# Predictions of a model fitted to DFT

Bi (01-12)/monolayer Bi2Te3 / ML-r²SCAN+rVV10 with HSE06 band edges (remark: this method failed a lab check) / electron barrier: -0.65 eV